# Machine-learning estimates for known or invented materials (not first-principles results)

Within ML-DFT-r2SCAN, the (001) facet of CuYSrSe2S [Cmcm, #63] (from the bulk band edges) is found to have an ionization energy of 4.7 eV.

AlBa5S4 [I4/m, #87] was studied in ML-DFT-r2SCAN, where its bulk modulus equals 36 GPa.

Within ML-DFT-r2SCAN, V3Pt/GaN(10-10) is found to have an interface energy of 1.7 J/m².

Within ML-r2SCAN+rVV10, Sb and Ge on each other's sites in Ge2BiSb7Te14 [P-3m1, #164] (charge: 0) is found to have an energy to exchange two nearby atoms of 0.0 eV.

a-Si0.6W0.4O2.4 was studied in ML-DFT-r2SCAN (remark: a learned potential made the glass), where its static dielectric constant equals 5.9.

Within an ML model of the study of a defect (r2SCAN+rVV10, against HSE06's band edges), a Fe atom occupying a Hg lattice site in HgS [P3221, #154] (remark: further charges may be stable) is found to have a defect's formation energy in mid-gap, under the growth that favours it of 0.7 eV.

A Si vacancy in Li2SiSe3 [Cc, #9] was studied in ML-DFT-HSE06 (remark: further charges may be stable), where its transition level above valence band (0/-1) equals 1.8 eV.

Co(0001) bonded to PbWO4(001) (scheelite type) was studied in ML-r2SCAN+rVV10 with HSE06 band edges, where its electron barrier equals 1.5 eV.

a film of PdW on ZrO2 was studied in ML-DFT-r2SCAN (remark: a learned potential made the glass), where its unrelaxed work of separation equals 1.7 J/m².

Within an ML model of a dielectric-dependent hybrid + SOC, the SrHfO3/KNbO3 heterojunction on SrHf0.25Ti0.75O3(001) (remark: this method failed a lab check) is found to have a hole barrier from the first layer into the second of -0.4 eV.

The (010) facet of CuScP [Pnma, #62] was studied in ML-DFT-r2SCAN, where its work function equals 4.0 eV.

Within ML-r2SCAN with HSE06 band edges, H in an interstitial position in ZrZnO3 [Pmma, #51] (remark: further charges may be stable) is found to have a transition level above valence band (+1/0) of 4.0 eV.

The (104) facet of Ag3Y5 [P4/mmm, #123] was studied in ML-DFT-r2SCAN, where its work function equals 3.3 eV.

C10H16BrCuN4S2 [C2/c] was studied in ML-r2SCAN+rVV10, where its formation energy equals -0.1 eV per atom.

Within ML-r2SCAN+rVV10, 1L h-BN/Pt(100) is found to have a unrelaxed work of separation of 0.5 J/m².

HfCu2Al2 [P4/nmm] was studied in ML-DFT-r2SCAN, where its plasma frequency equals 5.2 eV.

Within ML-DFT-HSE06, H in an interstitial position in AlGa2O4 [C2/m, #12] (remark: further charges may be stable) is found to have a transition level above valence band (+1/0) of 3.4 eV.

amorphous Hf0.8La0.2O1.16N0.5 on 4H-SiC was studied in ML-r2SCAN with hybrid band edges (remark: a learned potential made the glass; this method failed a lab check), where its electron barrier equals 0.2 eV.

Within ML-DD-RSH-CAM with spin-orbit coupling, Sc2BrF5 [P4/mmm, #123] is found to have a predicted band gap of 7.8 eV.

Within ML-r2SCAN+rVV10, CdAg4I6 [P4/mnc] is found to have a hole mass of 1.0 m_e.

Within ML-r2SCAN+rVV10 with HSE06 band edges, the orthorhombic TlF(001)/rhombohedral Ba3W2O9(11-20) heterointerface is found to have a valence offset (film less substrate) of 0.3 eV.

Ga2Ca4Sr3 [R3m, #160] was studied in ML-DFT-r2SCAN, where its plasma frequency equals 1.6 eV.

Gd2Zr7Ge2SbPd [P1] was studied in ML-DFT-r2SCAN, where its predicted band gap equals 0.0 eV.

ScIr on β-Ga2O3(-201) was studied in ML-r2SCAN with HSE06 band edges (remark: this method failed a lab check), where its electron barrier equals -0.3 eV.

Interstitial Si in ordered Si0.875Ge0.125O2 [P1, #1] was studied in ML-DFT-HSE06 (remark: further charges may be stable), where its transition level above valence band (+1/0) equals 3.9 eV.

Within an ML model of the bands' velocities (r2SCAN, with PBEsol's spin-orbit correction), Sc4GeTe4 [R-3m, #166] is found to have a plasma energy in r2SCAN of 1.6 eV.

The (10-1) facet of CeRb2Se3 [P21/m, #11] was studied in ML-r2SCAN+rVV10, where its surface energy equals 0.3 J/m².

Within ML-r2SCAN+rVV10, PtIr2Na4O10 [C2/c, #15] is found to have a hole mass of 5 m_e.

Be2SrSi2O7 [Pmn21, #31] was studied in ML-DFT-r2SCAN, where its hole mass equals 6 m_e.

Within ML-r2SCAN+U, Be5CuO6 [P42/mmc, #131] is found to have a shear modulus of 113 GPa.

monolayer ZrSe2 on Au(111) was studied in ML-r2SCAN+rVV10, where its unrelaxed work of separation equals 0.7 J/m².

Within ML-r2SCAN+rVV10 with HSE06 band edges, interstitial S in Na2In2GeS6 [Cc] (in the growth that favours it most) (remark: further charges may be stable) is found to have a formation energy with Fermi level in mid gap of 0.9 eV.